Machine-learning estimates, not calculations

Formula & Functional & Remark & Work of separation [J/m²] \\
\hline
anti-anatase-structured Mo₂N(001) covered by Sn(100) & surrogate r2SCAN+rVV10 & this method has passed no lab check, and failed one on pairs that react & 2.1 \\
P4/mcc TaTe4(100) on Fddd TiSi2(111) & surrogate r2SCAN+rVV10 & - & 0.6 \\
Ba(110) on TaN(110) (rock salt structure) & surrogate r2SCAN+rVV10 & this method has passed no lab check, and failed one on pairs that react & 2.5 \\
SiO₂(001) [I4̄2d] covered by TmAu(100) & surrogate r2SCAN+rVV10 & this method failed a lab check: work of separation & 3.1 \\
CuAl2-structured Ni₂B(101) covered by Sc(0001) & surrogate r2SCAN+rVV10 & this method has passed no lab check, and failed one on pairs that react & 4.5 \\
MoP₂(010) covered by HfSi₂(010) & surrogate r2SCAN+rVV10 & - & 2.7 \\
P-3m1 CaMg2Sb2(0001) on P63mc BeO(0001)A & surrogate r2SCAN+rVV10 & - & 1.5 \\
NiSi₂(111) covered by Nb₅N₆(0001) & surrogate r2SCAN+rVV10 & - & 2.3 \\
Pd₁₆S₇(110) covered by YRh₂(110) & surrogate r2SCAN+rVV10 & - & 3.5 \\
Ta₂C(011̄1) covered by Ti₃B₄(001) & surrogate r2SCAN+rVV10 & - & 4 \\
P6/mmm YCo5(11-21) on Pmmn TaNi3(010) & surrogate r2SCAN+rVV10 & - & 4.8 \\
Fm-3m Pd(110) on Pnma CaTiO3(100) & surrogate r2SCAN+rVV10 & this method failed a lab check: work of separation & 1.4 \\